Estimates, from a fitted model

For each compound: ML-estimated melting point [K]; ML-estimated bulk modulus [GPa]; ML-estimated formation enthalpy [eV atom⁻¹]; ML-estimated coefficient of linear thermal expansion [10⁻⁶/K]
Y2Ge5Pd3, 1333 118 -0.77 13
NdAlSe3, 1391 63 -1.65 13
Cs3ErBr6, 1076 13.1 -2.18 36
NdY, 1357 37.0 -0.06 12
Cd2PdBr2Cl4, 669 22.8 -1.00 24
LuBiAu2, 1277 94 -0.61 15
SbS, 866 26.8 -0.27 20
SiW0.094N0.846, 2096 174 -0.98 4.3
barium hexafluoridoplatinate(IV), 912 42.5 -2.61 21
Li0.02Ag0.98AlSe2, 1224 57 -0.74 6.6
Li4Sm3Al, 817 31.5 -0.13 21
IrSe (P63/mmc), 1560 161 -0.14 9
Zn3Ga2S2, 973 62 -0.54 14
TaInAgS4 (Imma), 1280 69 -0.77 10
Sb5ClO7, 936 30.0 -1.42 16
SrMn3O6, 1693 118 -2.29 10
Rh5Ti, 1985 247 -0.39 9
MnW3, 2562 302 0.05 6.6
CsZrH6SeN3, 758 20.5 -0.64 20
Ho26Fe8Cu9, 1006 58 -0.17 14
Sc2CBr2, 1463 45.6 -1.55 15
Li3S4O, 653 24.9 -1.06 25
LaNdO3, 2478 132 -3.74 11
Ba2Sn, 1337 21.6 -0.68 20